Note: every value here is a machine-learned estimate of the named method's result; none was calculated or measured. Some random noise has been added.

When the first-neighbour pair formed by one Au atom in an interstitial position and an extra Zr atom between lattice sites in SiGe, ordered as zinc blende (the real alloy is random) is treated with ML-HSE06, the neutral-pair binding energy is about 1.63 eV.
ML-HSE06 association energy (energy released on pairing, with all species neutral) for Ge (Fd-3m) containing the Mo interstitial and a single Se atom replacing Ge as nearest neighbours: 1.4 eV.
In the ML-r2SCAN description of Al2O3(100) (β-gallia structure) coated with Ta(110), with 0.56 ML of H at the boundary (remark: not checked against measurements), the separation energy per unit area (after relaxation, impurity kept on the side that minimizes the energy) is 0.10 J/m2.
The predicted relaxed separation work for an overlayer of Sn(100) on β-gallia-type Ga2O3(100) with N at a dose of 5.7e14 cm^-2 at the buried interface (remark: not checked against measurements), using ML-r2SCAN, is 0.42 J/m2.
Q: What is the ML-r2SCAN segregation energy per dopant atom for the In-on-Si substitution at the interface between Ti2Pd3 and Si(001) (remark: an idealized interface)? A: about -1.4 eV.
The entry for the first-neighbour pair formed by the La-on-Si substitution and the Si vacancy in HfSiO4 records the ML-HSE06 pair binding strength (energy by which the neutral pair lies below its separate neutral constituents) as about 1.6 eV.
This section concerns Pd(111) in contact with HfO2(210) (polar orthorhombic hafnia structure) across an interface containing an amount of Ti equivalent to 1 ML (remark: not checked against measurements), whose relaxed interfacial work of separation in ML-r2SCAN is 2.74 J/m2.
The ML-HSE06 number for the neutral binding energy (referenced to the two isolated neutral defects, positive if pairing is favoured) of the Na_Si substitutional defect in the first coordination shell of the Ni_Si substitutional defect in SiGe is about 0.56 eV.
ML-HSE06 predicts the interstitial trapping energy (energy before capture minus energy after, neutral charge states throughout) for a complex of one vacancy and one Be on adjoining lattice sites in silicon with Ru at an interstitial site attached to be 4.2 eV.
ML-HSE06 puts the association energy (energy released on pairing, with all species neutral) for the nearest-neighbour pair of W substituting for Ge and Ru at a site normally held by Ge in SiGe, ordered as zinc blende (the real alloy is random) at about 0.5 eV.
The entry for the first-neighbour pair formed by a single Sb atom replacing Si and the Ta-on-Si substitution in 3C-SiC records the ML-HSE06 neutral-pair binding energy as about 0.4 eV.
Checked the ML-r2SCAN separation energy per unit area (after relaxation, impurity kept on the side that minimizes the energy) for an interface holding 0.40 ML of F between CuPd(110) and Hf-ended SrHfO3(101) (orthorhombic perovskite structure) (remark: not checked against measurements) and got 0.9 J/m².
